All values below are estimates from a machine-learned model of what the named method would give, not calculations or measurements. Some random noise has been added.

Here the binding energy of the complex (positive if bound) for neutral pair from neutral constituents for a Sc–Cu defect pair (Sc_Si–Cu_Si) in zinc blende SiGe (F-43m, No. 216, an ordered alloy) is given by estimated HSE06 as 0.80 eV.
When an interface holding 10.0 S atoms per square nanometre between CuAu(101) and hafnium oxide (101) (tetragonal zirconia type) (remark: this method failed a lab check: a work of adhesion's change between two substrates) is treated with estimated r²SCAN+rVV10, the film-substrate work of separation (including relaxation, with the impurity remaining on the surface where it is more stable) is 0.5 J/m².
The estimated HSE06 data give the binding energy for neutral pair from neutral constituents (positive = bound) for S on Si's site next to interstitial B in zinc-blende SiGe (F-43m, an ordered alloy) as 2.8 eV.
If you need the binding energy E_b for neutral defects (positive = bound) for the Sn_Cd–V_Cd pair in zinc-blende cadmium telluride (F-43m), estimated HSE06 gives 1.9 eV.
For the rhodium(111)/rutile-structured iridium oxide (110) stack with 2/3 ML of B between the layers (remark: not checked against measurements), the film-substrate work of separation (including relaxation, with the impurity remaining on the surface where it is more stable) at the estimated r2SCAN level of theory is 3.69 J/m².
What does estimated HSE06 give for the pair binding energy for neutral defects (positive = bound) of a defect pair of substitutional Al and substitutional Nb (Al$_{Ge}$–Nb$_{Ge}$) in germanium? about 0.41 eV.
Based on estimated r2SCAN, the work of separation (relaxed, with the impurity staying on whichever surface gives the lower energy) for palladium(111) on C-terminated tungsten carbide-structured tungsten carbide (0001) with 3.4e14 atoms/cm² of Zr where the two meet (remark: not checked against measurements) is estimated at 2.9 J/m².
For a system consisting of the lead(001)/B-terminated aluminium diboride-structured niobium diboride (0001) interface after the addition of an amount of H equivalent to 1/2 ML (remark: this method has passed no lab check, and failed one on pairs that react), the estimated r²SCAN+rVV10 relaxed separation work (lower of the values for leaving the impurity on the film or on the substrate) is 1.0 J/m².
